Estimates, from a fitted model

Columns: ML-estimated electrical resistivity ρ [microhm-centimetres]; ML-estimated bulk modulus [gigapascals]
PrF2B2Ge: 90, 94
Yb3Cd8Pt4: 23, 92
MgSn6V6: 160, 117
tetragonal Pr2NbO2 (I4/mmm, tetragonal): 76, 114
Sr3NaN: 78, 20.1
Ni0.9Mg0.1: 9, 168
cubic Pt3FeP (Pm-3m, cubic): 160, 220
Zr0.1Hf0.9V2: 78, 126